Machine-learning estimates, not calculations

Crystal  Space group  Case  Functional  Rate-limiting migration barrier [eV]
LaAlO3  R-3c  interstitial Sb atoms with charge -1, rhombohedral  ML-estimated r2SCAN  0.87